Estimates for ideal, clean interfaces

Within ML-estimated r2SCAN+rVV10, WSi₂ (110) on top of YPt₂ (111) is found to have a work of separation of 3.86 J/m^2. Within ML-estimated r2SCAN+rVV10, Pm-3m LaZn(100) on P4/mmm MnPt(001) is found to have a work of separation of 3.26 J/m^2. F-43m NiMnSb(100) on P213 RhSi(100) was studied in ML-estimated r2SCAN+rVV10, where its work of separation equals 2.91 J/m^2. PbS (100) on top of BiAlO₃ (112̄0) was studied in ML-estimated r2SCAN+rVV10, where its work of separation equals 0.73 J/m^2. P63/mmc Nb2GaC(0001) on P63/mcm Y5Si3(0001) was studied in ML-estimated r2SCAN+rVV10, where its work of separation equals 3.42 J/m^2. Within ML-estimated r2SCAN+rVV10, RbI (100) on top of Sb₂Te₃ (0001) is found to have a work of separation of 0.21 J/m^2. Cmcm Pd3S(001) on Fm-3m KF(100) was studied in ML-estimated r2SCAN+rVV10 (remark: this method failed a lab check: work of separation), where its work of separation equals 0.49 J/m^2. Within ML-estimated r2SCAN+rVV10, HfN (100) on top of TmOI (001) (remark: this method failed a lab check: work of separation) is found to have a work of separation of 0.83 J/m^2. YAg (111) on top of Ba₅Sb₄ (201) was studied in ML-estimated r2SCAN+rVV10 (remark: this method failed a lab check: work of separation), where its work of separation equals 1.46 J/m^2. Within ML-estimated r2SCAN+rVV10, InSb (110) on top of K₂PtCl₆ (100) is found to have a work of separation of 0.22 J/m^2. Within ML-estimated r2SCAN+rVV10, monoclinic ZrO₂ (110) on top of HfSiO₄ (110) is found to have a work of separation of 1.31 J/m^2. Within ML-estimated r2SCAN+rVV10, Fm-3m CoO(100) on Ima2 Ba2In2O5(100) is found to have a work of separation of 1.17 J/m^2. TlErS₂ (0001) on top of AlAs (111)A was studied in ML-estimated r2SCAN+rVV10, where its work of separation equals 0.45 J/m^2. Fm-3m Ir(100) on Cmcm ZrSi2(001) was studied in ML-estimated r2SCAN+rVV10, where its work of separation equals 5.08 J/m^2. Immm V3B4(112) on I4/mcm Ta2Ni(110) was studied in ML-estimated r2SCAN+rVV10, where its work of separation equals 5.24 J/m^2. PdGe (011) on top of MgSiAs₂ (100) was studied in ML-estimated r2SCAN+rVV10 (remark: this method failed a lab check: work of separation), where its work of separation equals 1.52 J/m^2. Within ML-estimated r2SCAN+rVV10, Pt₂Te₃ (0001) on top of SnF₄ (001) (remark: this method failed a lab check: work of separation) is found to have a work of separation of 0.2 J/m^2. Hf₂Ge (211) on top of Ir₃Si (110) was studied in ML-estimated r2SCAN+rVV10, where its work of separation equals 5.65 J/m^2. Within ML-estimated r2SCAN+rVV10, Pt₅Se₄ (001) on top of Rh (100) is found to have a work of separation of 2.67 J/m^2. R-3m NaLuS2(10-14) on Pnma Sb2Se3(100) was studied in ML-estimated r2SCAN+rVV10, where its work of separation equals 0.34 J/m^2. Within ML-estimated r2SCAN+rVV10, Cu(111) on C-ended Ti3AlC(111) (antiperovskite structure) (remark: this method has passed no lab check, and failed one on pairs that react) is found to have a work of separation of 3.35 J/m^2. Within ML-estimated r2SCAN+rVV10, ErSb (100) on top of Cu₁₅Si₄ (100) is found to have a work of separation of 1.8 J/m^2. Within ML-estimated r2SCAN+rVV10, tetragonal HfO₂ (101) on top of rhombohedral InSe (0001) is found to have a work of separation of 0.33 J/m^2. NiB (110) on top of Zn₂V₂O₇ (110) was studied in ML-estimated r2SCAN+rVV10 (remark: this method failed a lab check: work of separation), where its work of separation equals 1.42 J/m^2. Within ML-estimated r2SCAN+rVV10, MgB₉N (0001) on top of cubic ZrO₂ (111) is found to have a work of separation of 1.35 J/m^2. Within ML-estimated r2SCAN+rVV10, TiSi (001) on top of rhombohedral MoS₂ (0001) (remark: this method failed a lab check: work of separation) is found to have a work of separation of 0.68 J/m^2. trigonal La₂O₃ (0001) on top of ScAlCO (011̄2) was studied in ML-estimated r2SCAN+rVV10, where its work of separation equals 0.96 J/m^2. Within ML-estimated r2SCAN+rVV10, PrMg₂ (111) on top of B₆P (0001) (remark: this method failed a lab check: work of separation) is found to have a work of separation of 3.27 J/m^2. RbHoSe₂ (101̄4) on top of AgGaTe₂ (110) was studied in ML-estimated r2SCAN+rVV10, where its work of separation equals 0.43 J/m^2. Within ML-estimated r2SCAN+rVV10, Fm-3m Ni(100) on Pnnm CrB4(100) is found to have a work of separation of 5.08 J/m^2. Within ML-estimated r2SCAN+rVV10, rhombohedral InSe (0001) on top of GaS (0001) is found to have a work of separation of 0.2 J/m^2. Pt₅Se₄ (001) on top of hexagonal La (0001) was studied in ML-estimated r2SCAN+rVV10, where its work of separation equals 2.74 J/m^2.